Crystal  Theory  Remark  per-atom formation energy [eV/atom]
amorphous Ge0.72Te0.28  ML-r²SCAN+D3  a learned potential made the glass  0.0
amorphous germanium strontium aluminum oxynitride (Sr/(Ge+Sr+Al) = 0.15, Al/(Ge+Sr+Al) = 0.15, N/(N+O) = 0.19)  ML-DFT (r2SCAN)  a learned potential made the glass  -2.1
amorphous Sb45La36Al19 oxide  ML-DFT (r2SCAN)  a learned potential made the glass  -2.7
amorphous Se0.55Ge0.28Sb0.17  ML-r²SCAN+D3  a learned potential made the glass  -0.1
amorphous Al0.52Y0.26Si0.22O1.61  ML-DFT (r2SCAN)  a learned potential made the glass  -3.3
amorphous silicon aluminum oxynitride (Al/(Si+Al) = 0.36, N/(N+O) = 0.32)  ML-DFT (r2SCAN)  a learned potential made the glass  -2.3
amorphous Sb68Sc32 oxynitride with 6% N  ML-DFT (r2SCAN)  a learned potential made the glass  -2.1
amorphous Si0.63Sr0.21Sc0.16O1.71  ML-DFT (r2SCAN)  a learned potential made the glass  -3.1
amorphous Al0.52Si0.28Sr0.2O1.54  ML-DFT (r2SCAN)  a learned potential made the glass  -3.1
amorphous Si0.75Al0.25O1.88  ML-DFT (r2SCAN)  a learned potential made the glass  -2.9
amorphous silicon yttrium strontium oxynitride (Y/(Si+Y+Sr) = 0.26, Sr/(Si+Y+Sr) = 0.06, N/(N+O) = 0.18)  ML-DFT (r2SCAN)  a learned potential made the glass  -2.8
amorphous silicon magnesium oxynitride (Mg/(Si+Mg) = 0.25, N/(N+O) = 0.18)  ML-DFT (r2SCAN)  a learned potential made the glass  -2.5